Estimates for ideal, clean interfaces

{"compound": "Ti2N (111) covered by Cu (001)", "method": "ML-estimated r²SCAN+rVV10", "remark": "this method has passed no lab check, and failed one on pairs that react", "work of separation [J m⁻²]": 2.9}
{"compound": "tetragonal TiAl (101) on a monoclinic ScNbO4 (110) substrate", "method": "ML-estimated r²SCAN+rVV10", "remark": "this method failed a lab check: work of separation", "work of separation [J m⁻²]": 1.6}
{"compound": "cubic YPt2 (100) on a cubic La2Sn2O7 (100) substrate", "method": "ML-estimated r²SCAN+rVV10", "remark": "this method failed a lab check: work of separation", "work of separation [J m⁻²]": 4.6}
{"compound": "rhombohedral Ti8C5 (0001) on a tetragonal AuI (001) substrate", "method": "ML-estimated r²SCAN+rVV10", "remark": "this method failed a lab check: work of separation", "work of separation [J m⁻²]": 2.1}
{"compound": "P6/mmm YSi2(10-11) on P-3m1 PtTe2(0001)", "method": "ML-estimated r²SCAN+rVV10", "work of separation [J m⁻²]": 0.7}
{"compound": "In(101) on BN(110) (zinc blende structure)", "method": "ML-estimated r²SCAN+rVV10", "remark": "this method failed its lab check", "work of separation [J m⁻²]": 0.6}
{"compound": "hexagonal Tc (0001) on a cubic Li3Sb (110) substrate", "method": "ML-estimated r²SCAN+rVV10", "remark": "this method failed a lab check: work of separation", "work of separation [J m⁻²]": 2.1}
{"compound": "Li2CO3 (001) covered by Mg (0001)", "method": "ML-estimated r²SCAN+rVV10", "remark": "this method failed a lab check: a work of adhesion's change between two substrates", "work of separation [J m⁻²]": 0.3}